Values estimated by a neural network for possibly hypothetical materials (not calculations).

compound & space group & functional & surface energy [J/m2] \\
\hline
Hf$_3$ZnC$_2$ (10-10) surface & P6$_3$/mmc, #194 & ML-r²SCAN & 1.9 \\